Machine-learning estimates, not calculations

compound	symmetry	system	method	remark	result
molybdenite (MoS2)	P63/mmc	C_S-Sn_Mo pair	ML-predicted HSE06	shallow levels aren't counted	position of the -1/-2 level above the VBM 0.81 eV
zinc-blende GaAs	F-43m	S_As-Li_i complex	surrogate HSE06	shallow levels aren't counted	+2/0 level relative to the VBM 1.14 eV
zinc-blende InP	-	nearest-neighbor pair of a Zn atom occupying an In site and As at an In site	estimated HSE06	shallow levels aren't counted	+1/0 ionization level above the VBM 0.89 eV
Ge	Fd-3m	O migration by the interstitial mechanism, diamond-cubic, charge -2	ML-estimated HSE06	-	diffusion barrier 1.35 eV
zinc-blende ZnS	-	interstitially diffusing Nb in the +1 charge state	ML-estimated r2SCAN	-	energy barrier for diffusion (excluding formation) 1.19 eV
diamond	-	N_C-Pt_C complex	surrogate HSE06	-	E_B (neutral) 3.79 eV
InGaZnO4	P2/m	Zr-on-Zn substitution adjacent to Nb occupying one Ga site, an ordered alloy	ML-HSE06	shallow levels aren't counted	transition level above valence band (+4/+2) 2.83 eV
monoclinic HfO2	P21/c	Ba_Hf-Br_O complex	ML-predicted HSE06	-	binding energy (positive if they attract) (Ba_Hf(-2) + Br_O(-1) → Ba_Hf–Br_O(-3)) 0.73 eV
β-Si3N4	-	substitutional Sn on the Si sublattice beside an In atom occupying a Si site	surrogate HSE06	-	binding energy (positive if they attract) (In_Si(-1) + Sn_Si(-2) → In_Si–Sn_Si(-3)) -0.81 eV
YOF	-	Be_Y bound to a nearest-neighbour Y vacancy [-4], rhombohedral	ML-estimated r2SCAN	-	diffusion barrier 2.35 eV
anatase (TiO2)	-	As on Ti's site next to interstitial Ni	ML-HSE06	-	binding energy of the complex formed via As_Ti(+1) + Ni_i(0) → As_Ti–Ni_i(+1) 0.37 eV
α-GaN	-	F on N's site next to Se on N's site	ML-predicted HSE06	-	binding energy (Fermi level at the conduction band's bottom) 0.71 eV
YF3	Pnma	S migration by the interstitial mechanism, orthorhombic, charge -2	estimated r2SCAN	-	diffusion barrier 1.11 eV
3C-SiC	-	vacancy-assisted Cd on Si sites (with V_Si) carrying total charge +2	estimated r2SCAN	-	long-range migration barrier 4.93 eV
hafnon, HfSiO4	-	diffusing N interstitials in the +1 charge state	estimated r2SCAN	-	migration barrier 1.62 eV
litharge-type SnO	-	Br on O's site next to Na on Sn's site	ML-HSE06	-	binding energy (positive if they attract) (Br_O(+1) + Na_Sn(-1) → Br_O–Na_Sn(0)) 0.45 eV
TaN	-	Ca_N bound to a nearest-neighbour N vacancy, WC-type	ML-predicted r2SCAN	-	migration barrier 4.26 eV
B4 ZnO	-	complex of La replacing a Zn atom and substitutional Ti on the Zn sublattice	ML-estimated HSE06	-	binding energy of the +2 complex -0.37 eV
alpha-Al2O3	-	substitutional Hf on the Al site adjacent to the Li interstitial	ML-predicted HSE06	shallow levels aren't counted	transition level above valence band (+2/+1) 6.08 eV
SiGe, ordered as zinc blende (the real alloy is random)	-	nearest-neighbour pair of Mn at an interstitial site and the Sn-on-Ge substitution	ML-estimated HSE06	-	binding energy at E_F = mid-gap 0.17 eV
TiSi2	Fddd	Mo_Si-V_Si pair, C54	ML-predicted r2SCAN	-	activation energy for migration 1.63 eV
BN	F-43m	Li atom occupying a B site next to a vacancy on the B site	ML-HSE06	shallow levels aren't counted	transition level above valence band (-1/-2) 2.4 eV
cubic BAs	F-43m	substitutional P on the B site and La substituting for B side by side	ML-predicted HSE06	-	neutral complex dissociation energy 0.17 eV
hexagonal La2O3	-	-1 state of Co(i)	ML-r2SCAN	-	kinetic barrier to long-range diffusion 0.76 eV